Machine-learning estimates, not calculations

Q: What does estimated HSE06 give for beryllium on the zinc site next to oxygen replacing a zinc atom in crystalline InGaZnO4, with Ga and Zn ordered in rows?
A: The binding energy (positive if they attract) (Fermi level at the conduction band's bottom) is 0.39 eV.